Approximate values: calculated results with some random noise added.

According to approximate r2SCAN, the interface segregation energy with respect to a bulk-like site in GaSb for the InAs/GaSb(001) heterojunction with an interfacial Cu interstitial (at a coverage of 1.33 × 10¹⁴ atoms cm⁻²) equals about -0.15 eV.
If approximate r2SCAN is used for Sb_N at the In0.25Ga0.75N/GaN(0001) interface (at a coverage of 2.85 × 10¹⁴ atoms cm⁻²), the resulting interface segregation energy with respect to a bulk-like site in GaN is about -0.64 eV.
We consider the In0.5Al0.5P/In0.5Ga0.5P(001) heterojunction with an interfacial F interstitial (at a coverage of 1.55 × 10¹⁴ atoms cm⁻²), for which the approximate HSE06 interface segregation energy with respect to a bulk-like site in In0.5Ga0.5P is -0.72 eV.
When substitutional Si on the Ge site at the GaAs/Ge(110) interface (at a coverage of 1.46 × 10¹⁴ atoms cm⁻²) is treated with approximate r2SCAN, the energy of segregation from the germanium interior to the interface is -0.04 eV.
The approximate HSE06 data give the interface segregation energy with respect to a bulk-like site in Si0.75Ge0.25 for Tl incorporated on Ge or Si sites at the boundary between the Si0.75Ge0.25 layer and the underlying Si(110) (at a coverage of 1.19 × 10¹⁴ atoms cm⁻²) (remark: the alloy is an ordered stand-in) as 0.0 eV.
For Bi_As at the Al0.25Ga0.75As/GaAs(001) interface (at a coverage of 1.56 × 10¹⁴ atoms cm⁻²), we find the approximate HSE06 interface segregation energy with respect to a bulk-like site in Al0.25Ga0.75As to be about -0.06 eV.
For Sn substituting for Al or Ga at the AlN/GaN(0001) interface (at a coverage of 2.85 × 10¹⁴ atoms cm⁻²), the interface segregation energy with respect to a bulk-like site in GaN at the approximate HSE06 level of theory is about 0.11 eV.
The approximate r2SCAN functional places the interface segregation energy with respect to a bulk-like site in Al0.25Ga0.75N for Si substituting for Al or Ga at the Al0.25Ga0.75N/GaN(0001) interface (at a coverage of 0.95 × 10¹⁴ atoms cm⁻²) at -0.05 eV.
The energy of segregation from the germanium interior to the interface obtained with approximate r2SCAN for the Ge/Si0.25Ge0.75(001) heterojunction with an interfacial Ge or Si atom replaced by P (at a coverage of 0.79 × 10¹⁴ atoms cm⁻²) (remark: the alloy is an ordered stand-in) is about 0.0 eV.
The approximate r2SCAN data give the interface segregation energy with respect to a bulk-like site in GaAs for N_As at the Al0.25Ga0.75As/GaAs(001) interface (at a coverage of 0.78 × 10¹⁴ atoms cm⁻²) as about -0.36 eV.
Note on S_N at the Al0.25Ga0.75N/GaN(0001) interface (at a coverage of 2.85 × 10¹⁴ atoms cm⁻²): interface segregation energy with respect to a bulk-like site in Al0.25Ga0.75N with approximate r2SCAN is -0.20 eV.
For a system consisting of F as an interstitial at the interface of GaP on Si(001) (0.84×10¹⁴ per cm²), the approximate r2SCAN interface segregation energy with respect to a bulk-like site in GaP is about -0.25 eV.
